Machine-learning estimates, not calculations

{"formula": "Mo (110) deposited on Cu2CdSnS4 (001)", "xc": "ML-predicted r2SCAN+rVV10", "remark": "this method failed a lab check: work of separation", "W_sep [J/m2]": 2.6}
{"formula": "LaRhO3 (001) deposited on cubic GaN (110)", "xc": "ML-predicted r2SCAN+rVV10", "W_sep [J/m2]": 2.2}
{"formula": "Fm-3m Li2Te(111) on P-4m2 Ga2AsP(100) [zincblende (110)]", "xc": "ML-predicted r2SCAN+rVV10", "W_sep [J/m2]": 0.5}
{"formula": "Ho (10-11) deposited on CsAu (110)", "xc": "ML-predicted r2SCAN+rVV10", "remark": "this method failed a lab check: work of separation", "W_sep [J/m2]": 1.2}
{"formula": "Sb (0001) deposited on LuNbO4 (22-1)", "xc": "ML-predicted r2SCAN+rVV10", "remark": "this method failed a lab check: work of separation", "W_sep [J/m2]": 0.4}
{"formula": "I41/amd Sn(110) on Fmmm Cs2P3(001)", "xc": "ML-predicted r2SCAN+rVV10", "remark": "this method failed a lab check: work of separation", "W_sep [J/m2]": 0.3}
{"formula": "ZrRh3 (111) deposited on Ta2Ni (110)", "xc": "ML-predicted r2SCAN+rVV10", "W_sep [J/m2]": 5.5}
{"formula": "Si3Ge (110) [diamond structure (100)] deposited on Ba2HfS4 (001)", "xc": "ML-predicted r2SCAN+rVV10", "W_sep [J/m2]": 0.8}
{"formula": "FeAl3Si2 (100) deposited on BeSe (110)", "xc": "ML-predicted r2SCAN+rVV10", "remark": "this method failed a lab check: work of separation", "W_sep [J/m2]": 0.8}
{"formula": "LiPd (10-11) deposited on BaF2 (111)", "xc": "ML-predicted r2SCAN+rVV10", "remark": "this method failed a lab check: work of separation", "W_sep [J/m2]": 0.7}
{"formula": "β-W (100) deposited on TaSb2 (20-1)", "xc": "ML-predicted r2SCAN+rVV10", "W_sep [J/m2]": 3.2}
{"formula": "KO (110) deposited on ZnSiN2 (100)", "xc": "ML-predicted r2SCAN+rVV10", "W_sep [J/m2]": 2.1}
{"formula": "Mo-terminated Mo3Si (001) covered by Cu (001)", "xc": "ML-predicted r2SCAN+rVV10", "remark": "this method has passed no lab check, and failed one on pairs that react", "W_sep [J/m2]": 3.7}
{"formula": "Pnma IrSi(011) on Cmcm CrB(010)", "xc": "ML-predicted r2SCAN+rVV10", "W_sep [J/m2]": 3.9}
{"formula": "SrMg (100) deposited on ZnCr2O4 (100)", "xc": "ML-predicted r2SCAN+rVV10", "remark": "this method failed a lab check: work of separation", "W_sep [J/m2]": 3.6}
{"formula": "CaO2H2 (0001) deposited on InN (0001)A", "xc": "ML-predicted r2SCAN+rVV10", "W_sep [J/m2]": 0.6}
{"formula": "Nb (100) deposited on HfB12 (100)", "xc": "ML-predicted r2SCAN+rVV10", "W_sep [J/m2]": 5.3}
{"formula": "cubic GaN (100) deposited on KCl (100)", "xc": "ML-predicted r2SCAN+rVV10", "W_sep [J/m2]": 1.1}
{"formula": "KNdTe2 (10-14) deposited on trigonal La2O3 (0001)", "xc": "ML-predicted r2SCAN+rVV10", "W_sep [J/m2]": 0.8}
{"formula": "Al (110) deposited on ThRh3 (111)", "xc": "ML-predicted r2SCAN+rVV10", "W_sep [J/m2]": 3.6}
{"formula": "Ca2SnO4 (010) deposited on CuScS2 (11-20)", "xc": "ML-predicted r2SCAN+rVV10", "W_sep [J/m2]": 1.5}
{"formula": "PdGa (100) deposited on Mo2GaC (0001)", "xc": "ML-predicted r2SCAN+rVV10", "W_sep [J/m2]": 3.8}
{"formula": "Nb2C (100) deposited on Y2C (0001)", "xc": "ML-predicted r2SCAN+rVV10", "W_sep [J/m2]": 2.3}
{"formula": "Nd2O2Se (01-11) deposited on LiC (101)", "xc": "ML-predicted r2SCAN+rVV10", "W_sep [J/m2]": 0.9}